Surrogate-model predictions

polar orthorhombic HfO2, Ti on the Hf sublattice next to one B atom in place of a host Hf atom by surrogate HSE06 (remark: shallow levels aren't counted) → transition level above valence band (0/-1) 1.14 eV
molybdenite (MoS2) (space group P63/mmc), C replacing a Mo atom next to Mn on the Mo site by surrogate HSE06 (remark: shallow levels aren't counted) → location of ε(+1/0) above the valence band edge 0.05 eV
wurtzite AlN (space group P63mc), complex of lithium on the aluminum site and an oxygen atom at an interstitial site by ML-estimated HSE06 (remark: shallow levels aren't counted) → (-2/-4) level measured from the valence band maximum 4.23 eV
zinc-blende ZnSe (space group F-43m), In on Zn's site next to Re on Zn's site by ML-predicted HSE06 (remark: shallow levels aren't counted) → transition level above valence band (+3/+2) 0.06 eV
α-Al2O3, Ge occupying one Al site directly beside Co at an interstitial site by estimated HSE06 (remark: shallow levels aren't counted) → E(+3/+2) − E_VBM 2.73 eV
bixbyite In2O3, Zr on In's site next to interstitial Cr by ML-HSE06 (remark: shallow levels aren't counted) → thermodynamic charge transition level (+4/+3) from the valence band 0.97 eV
wurtzite GaN, fluorine atom occupying a nitrogen site next to interstitial lithium by ML-predicted HSE06 (remark: shallow levels aren't counted) → +3/+1 level, VBM-referenced 1.96 eV
hafnon, HfSiO4, Te on the O site next to an extra, interstitial Co atom by ML-estimated HSE06 (remark: shallow levels aren't counted) → E(0/-1) − E_VBM 5.75 eV
diamond cubic Si, Li interstitial beside a C interstitial by estimated HSE06 (remark: shallow levels aren't counted) → +1/0 level, VBM-referenced 0.52 eV
low quartz (SiO2), Ca occupying one Si site with the F_i defect as its nearest neighbour by estimated HSE06 (remark: shallow levels aren't counted) → 0/-1 thermodynamic level (from VBM) 2.22 eV
4H-SiC, Cl on Si's site next to Pt on Si's site by ML-predicted HSE06 (remark: shallow levels aren't counted) → ε(0/-1) above the valence band maximum 2.16 eV
rock-salt MgO, Ca on Mg's site next to F on O's site by ML-estimated HSE06 (remark: shallow levels aren't counted) → transition level above valence band (+1/-1) 6.47 eV
Hf0.5Zr0.5O2 in hafnia's polar orthorhombic form, with Hf and Zr in alternate (001) planes, Fe_Hf-Re_Zr pair by ML-predicted HSE06 (remark: shallow levels aren't counted) → transition level above valence band (+3/+2) 0.66 eV
β-Si3N4, P-on-N substitution with the O_i defect as its nearest neighbour by ML-estimated HSE06 (remark: shallow levels aren't counted) → ε(+1/0) − E_V 1.13 eV
orthorhombic Si2N2O, nearest-neighbor pair of Si replacing a N atom and Li on the Si site by estimated HSE06 (remark: shallow levels aren't counted) → 0/-1 level relative to the VBM 2.97 eV
h-BN (space group P63/mmc), interstitial Li with Li at an interstitial site as its nearest neighbour by surrogate HSE06 (remark: shallow levels aren't counted) → transition level above valence band (+2/0) 3.27 eV
diamond, Na on C's site next to interstitial F by ML-HSE06 (remark: shallow levels aren't counted) → transition level above valence band (0/-1) 2.23 eV
crystalline InGaZnO4, with Ga and Zn ordered in rows, nearest-neighbor pair of tin at a zinc site and a S_O substitution by ML-estimated HSE06 (remark: shallow levels aren't counted) → thermodynamic charge transition level (+4/+2) from the valence band 0.4 eV
zinc-blende CdTe, Nb substituting for Cd beside an In atom occupying a Cd site by surrogate HSE06 (remark: shallow levels aren't counted) → +2/+1 charge-state transition energy above the VBM 1.12 eV
zinc-blende GaAs (space group F-43m), F on the As site paired with substitutional Te on the As sublattice by ML-HSE06 (remark: shallow levels aren't counted) → transition level for +3/+1 relative to the VBM 0.29 eV
monoclinic ZrO2, Zn on Zr's site next to interstitial H by surrogate HSE06 (remark: shallow levels aren't counted) → thermodynamic charge transition level (-1/-3) from the valence band 4.59 eV
fluorite CaF2, H_i defect as a nearest neighbour of the C_F substitutional defect by surrogate HSE06 (remark: shallow levels aren't counted) → -1/-3 ionization level above the VBM 8.3 eV
2H-WS2 (space group P63/mmc), nearest-neighbor pair of a Si atom occupying a W site and a Li_W substitution by ML-predicted HSE06 (remark: shallow levels aren't counted) → 0/-1 ionization level above the VBM 0.25 eV
wurtzite ZnO, Mn in place of one Zn atom next to Sn at a Zn site by surrogate HSE06 (remark: shallow levels aren't counted) → energy of the +3/+2 transition above the valence band top 0.06 eV